the SrHf0.5Ti0.5O3/SrSn0.75Ti0.25O3 interface on a (001) LaScO3 substrate was studied in an ML model of a dielectric-dependent hybrid+SOC (remark: this method failed a lab check), where its VBO (first layer relative to the second layer) equals 0.24 eV.

the KTaO3/SrZr0.25Ti0.75O3 interface on a (001) LaSc0.5Lu0.5O3 substrate was studied in an ML model of a dielectric-dependent hybrid+SOC (remark: this method failed a lab check), where its VBO (first layer relative to the second layer) equals -0.08 eV.

Within an ML model of a dielectric-dependent hybrid+SOC, β-Al0.75Ga1.25O3/β-In0.25Ga1.75O3 on β-AlGaO3(−201) (remark: this method failed a lab check) is found to have a VBO (first layer relative to the second layer) of -0.33 eV.

the β-In0.5Ga1.5O3/β-Al0.75In0.5Ga0.75O3 interface on a (010) β-Al1.5Ga0.5O3 substrate was studied in an ML model of a dielectric-dependent hybrid+SOC (remark: this method failed a lab check), where its VBO (first layer relative to the second layer) equals 0.00 eV.

Within an ML model of a dielectric-dependent hybrid+SOC, the KTaO3/Sr0.5Pb0.5Sn0.75Ge0.25O3 interface on a (001) Sr0.5Pb0.5Hf0.25Sn0.75O3 substrate (remark: this method failed a lab check) is found to have a VBO (first layer relative to the second layer) of -0.42 eV.

the β-Al1.5Ga0.5O3/β-AlIn0.25Ga0.75O3 interface on a (010) β-Al0.25Ga1.75O3 substrate was studied in an ML model of a dielectric-dependent hybrid+SOC (remark: this method failed a lab check), where its VBO (first layer relative to the second layer) equals -0.05 eV.

NaNb0.75Sb0.25O3/NaTaO3 on Ca0.5Pb0.5Zr0.5Ge0.5O3(001) was studied in an ML model of a dielectric-dependent hybrid+SOC (remark: this method failed a lab check), where its VBO (first layer relative to the second layer) equals 0.06 eV.

the β-Al1.25Ga0.75O3/β-Ga2O3 interface on a (010) β-Al0.25Ga1.75O3 substrate was studied in an ML model of a dielectric-dependent hybrid+SOC (remark: this method failed a lab check), where its VBO (first layer relative to the second layer) equals -0.06 eV.

β-Al0.5In0.25Ga1.25O3/β-Al0.75In0.25GaO3 on β-Ga2O3(010) was studied in an ML model of a dielectric-dependent hybrid+SOC (remark: this method failed a lab check), where its VBO (first layer relative to the second layer) equals 0.08 eV.

Within an ML model of a dielectric-dependent hybrid+SOC, the BaZr0.5Ti0.5O3/Sr0.5Pb0.5HfO3 interface on a (001) LaInO3 substrate (remark: this method failed a lab check) is found to have a VBO (first layer relative to the second layer) of -0.77 eV.

Within an ML model of a dielectric-dependent hybrid+SOC, the Ba0.5Ca0.5TiO3/LaAlO3 interface on a (001) NdScO3 substrate (remark: this method failed a lab check) is found to have a VBO (first layer relative to the second layer) of 0.15 eV.

the CaZrO3/NaSbO3 interface on a (001) NaTa0.25Sb0.75O3 substrate was studied in an ML model of a dielectric-dependent hybrid+SOC (remark: this method failed a lab check), where its VBO (first layer relative to the second layer) equals 0.71 eV.

CaZrO3/KTaO3 on KTa0.25Sb0.75O3(001) was studied in an ML model of a dielectric-dependent hybrid+SOC (remark: this method failed a lab check), where its VBO (first layer relative to the second layer) equals -0.19 eV.

Within an ML model of a dielectric-dependent hybrid+SOC, K0.5Na0.5TaO3/Ba0.5Pb0.5SnO3 on NdGaO3(001) (remark: this method failed a lab check) is found to have a VBO (first layer relative to the second layer) of -0.57 eV.

Within an ML model of a dielectric-dependent hybrid+SOC, KTa0.5Nb0.5O3/CaZr0.5Ge0.5O3 on KNbO3(001) (remark: this method failed a lab check) is found to have a VBO (first layer relative to the second layer) of 0.38 eV.

the AgNbO3/LaScO3 interface on a (001) PbSn0.75Ti0.25O3 substrate was studied in an ML model of a dielectric-dependent hybrid+SOC (remark: this method failed a lab check), where its VBO (first layer relative to the second layer) equals 0.82 eV.